Estimated by a model fitted to DFT

We ran ML-r2SCAN+rVV10 on Co(10-11) [P63/mmc] on a Ca4Sb2O(001) [I4/mmm] substrate (remark: this method failed a lab check: work of separation) and found that its ideal work of separation is 1.56 J m-2.

We ran ML-r2SCAN+rVV10 on CuAlO2(10-10) [P63/mmc] on a MgAl2O4(100) [Fd-3m] substrate and found that its ideal work of separation is 1.63 J m-2.

When Mo5Si3(100) [I4/mcm] on an YB4(001) [P4/mbm] substrate is calculated with ML-r2SCAN+rVV10, the ideal work of separation is 3.98 J m-2.

We ran ML-r2SCAN+rVV10 on P21/m ZrTe3(10-1) on R3c BiFeO3(11-20) (remark: this method failed a lab check: work of separation) and found that its ideal work of separation is 1.02 J m-2.

When ZnS(110) [F-43m] on a PbTe(110) [Fm-3m] substrate is calculated with ML-r2SCAN+rVV10, the ideal work of separation is 0.42 J m-2.

When RbI(100) [Fm-3m] on an AlGaAs2(100) [P-4m2] [zincblende (110)] substrate is calculated with ML-r2SCAN+rVV10, the ideal work of separation is 0.25 J m-2.

We ran ML-r2SCAN+rVV10 on Cu(100) [Fm-3m] on a Cu3Al(100) [Pmmn] substrate and found that its ideal work of separation is 3.18 J m-2.

We ran ML-r2SCAN+rVV10 on Ni3Sn4(20-1) [C2/m] on a ZrTe(11-20) [P-6m2] substrate and found that its ideal work of separation is 2.13 J m-2.

When Au(100) [Fm-3m] on a RbHoSe2(10-14) [R-3m] substrate is calculated with ML-r2SCAN+rVV10 (remark: this method failed a lab check: work of separation), the ideal work of separation is 0.95 J m-2.

When FeSi(100) [P213] on a Zn2SnO4(001) [Imma] [spinel (100)] substrate is calculated with ML-r2SCAN+rVV10, the ideal work of separation is 2.63 J m-2.

When ZrC(001) covered by Pb(001) is calculated with ML-r2SCAN+rVV10 (remark: this method has passed no lab check, and failed one on pairs that react), the ideal work of separation is 1.02 J m-2.

We ran ML-r2SCAN+rVV10 on ThNi2(10-11) [P6/mmm] on a RbTbS2(10-11) [R-3m] substrate (remark: this method failed a lab check: work of separation) and found that its ideal work of separation is 1.19 J m-2.

We ran ML-r2SCAN+rVV10 on VN(100) [Fm-3m] on a LaCd(110) [Pm-3m] substrate and found that its ideal work of separation is 1.76 J m-2.

When Ni3Si(111) [Pm-3m] on a Zr5Ge3(0001) [P63/mcm] substrate is calculated with ML-r2SCAN+rVV10, the ideal work of separation is 3.75 J m-2.

When Ge(111) [Fd-3m] on a CaAgP(0001) [P-62m] substrate is calculated with ML-r2SCAN+rVV10, the ideal work of separation is 1.25 J m-2.

We ran ML-r2SCAN+rVV10 on rutile-structured SiO2(110) covered by Al3Sc(111) (remark: this method failed a lab check: a work of adhesion's change between two substrates) and found that its ideal work of separation is 1.25 J m-2.

When Pt2Si3(10-10) [P63/mmc] on a BaWO4(001) [I41/a] substrate is calculated with ML-r2SCAN+rVV10 (remark: this method failed a lab check: work of separation), the ideal work of separation is 0.65 J m-2.

When CuTe(001) [Pmmn] on a GaS(0001) [P63/mmc] substrate is calculated with ML-r2SCAN+rVV10 (remark: this method failed a lab check: work of separation), the ideal work of separation is 0.27 J m-2.

We ran ML-r2SCAN+rVV10 on RbYS2(0001) [R-3m] on a UO2F2(0001) [R-3m] substrate and found that its ideal work of separation is 0.42 J m-2.

When Th(111) [Fm-3m] on a TaB2(10-11) [P6/mmm] substrate is calculated with ML-r2SCAN+rVV10, the ideal work of separation is 3.01 J m-2.

We ran ML-r2SCAN+rVV10 on ScNi2(111) [Fd-3m] on a Ge(111) [Fd-3m] substrate (remark: this method failed a lab check: work of separation) and found that its ideal work of separation is 2.77 J m-2.

We ran ML-r2SCAN+rVV10 on MoSi2(110) [I4/mmm] on a LiGa(111) [Fd-3m] substrate and found that its ideal work of separation is 1.8 J m-2.

We ran ML-r2SCAN+rVV10 on Rh2O3(010) [Pbcn] on a GdAlO3(100) [Pnma] substrate and found that its ideal work of separation is 2.97 J m-2.

We ran ML-r2SCAN+rVV10 on C2/c SnNb2O6(001) on Pn-3m SiC2N4(111) and found that its ideal work of separation is 1.19 J m-2.